amorphous Zr0.6Zn0.4O1.6 on GaN
functional: ML-r²SCAN with hybrid band edges
remark: a learned potential made the glass; this method failed a lab check
conduction band offset (CBO, Zr0.6Zn0.4O1.6 minus GaN): 1.2 eV

clinopyroxene FeCaGe2O6(10-1) surface, from the bulk band edges
functional: ML-r²SCAN+U
IP: 5.2 eV

cubic Ge6Te7 (I213, no. 199)
functional: ML-r²SCAN
ε_elec from r2SCAN: 19

monoclinic ordered La5Ge3Te0.5S0.5 (C2/m, no. 12)
functional: ML-r²SCAN
modulus of rigidity: 31 GPa

GaAs(001) covered by TiAl2
functional: ML-r²SCAN with HSE06 band edges
remark: this method failed a lab check
Schottky barrier to the conduction band: 0.4 eV

hexagonal Ni3Mn2Si(10-10) surface (P63/mmc, no. 194)
functional: ML-r²SCAN
work function: 4.4 eV

4H-SiC/a-Ge0.5Ta0.5O1.93N0.21 interface
functional: ML-r²SCAN with hybrid band edges
remark: a learned potential made the glass; this method failed a lab check
conduction band offset (CBO, Ge0.5Ta0.5O1.93N0.21 minus 4H-SiC): 0.5 eV

SrMoO3(SeO3) (P21/c), (11-1) surface, from the bulk band edges
functional: ML-HSE06
IP: 7.9 eV

1L MoSe2/a-B0.6Si0.4O1.03N0.44 interface
functional: ML-r²SCAN with hybrid band edges
remark: a learned potential made the glass; this method failed a lab check
conduction band offset (CBO, B0.6Si0.4O1.03N0.44 minus MoSe2): 2.7 eV

GaN(10-10) covered by Zr3Si2
functional: ML-r²SCAN
areal energy density of the interface: 0.6 J/m^2

orthorhombic Ni2CuF6 (Pnma, no. 62)
functional: ML-r²SCAN+U
m_e*: 15 mₑ

Zn dissolved in Al at 900 K
functional: ML-r²SCAN
free energy of grain boundary segregation: -0.2 eV